Machine-learning estimates, not calculations

ML-r2SCAN+rVV10 run on Pm-3m K3OI(110) on Ima2 Ca2Al2O5(010) finished: work of separation = 0.38 J/m²